# Properties predicted by machine learning (not simulated directly)

| compound | method | remark | work of separation [J/m²] |
|---|---|---|---|
| bilayer NbTe2I2 | ML-r2SCAN+rVV10 | this method failed a lab check | 0.238 |